{"compound": "Ti7In3N2", "space_group": "Cmmm", "method": "ML-r2SCAN meta-GGA", "intraband plasma frequency [eV]": 2.00}
{"compound": "Mg24In2NiAg6Ir3", "space_group": "R3m", "method": "ML-r2SCAN meta-GGA", "intraband plasma frequency [eV]": 3.84}
{"compound": "YCu3P2", "space_group": "C2/m", "method": "ML-r2SCAN meta-GGA", "intraband plasma frequency [eV]": 1.80}
{"compound": "ZrTi2GaS", "space_group": "P4/mmm", "method": "ML-r2SCAN meta-GGA", "intraband plasma frequency [eV]": 3.13}
{"compound": "BaSrGaGePd3", "space_group": "Pm", "method": "ML-r2SCAN meta-GGA", "intraband plasma frequency [eV]": 3.65}
{"compound": "CuPd2F8", "space_group": "C2/m", "method": "ML-r2SCAN+rVV10", "intraband plasma frequency [eV]": 1.75}
{"compound": "SrCa2Pd", "space_group": "Cmcm", "method": "ML-r2SCAN meta-GGA", "intraband plasma frequency [eV]": 2.72}
{"compound": "CrMn2SbN", "space_group": "P4/mmm", "method": "ML-r2SCAN meta-GGA", "intraband plasma frequency [eV]": 3.10}
{"compound": "CoCaCuAl", "space_group": "F-43m", "method": "ML-r2SCAN meta-GGA", "intraband plasma frequency [eV]": 4.13}
{"compound": "TaCo7SiAt4", "space_group": "C222", "method": "ML-r2SCAN meta-GGA", "intraband plasma frequency [eV]": 1.47}
{"compound": "CaFePt2", "space_group": "P4/mmm", "method": "ML-r2SCAN meta-GGA", "intraband plasma frequency [eV]": 4.14}
{"compound": "La3Rh8Pt", "space_group": "R-3m", "method": "ML-r2SCAN meta-GGA", "intraband plasma frequency [eV]": 3.51}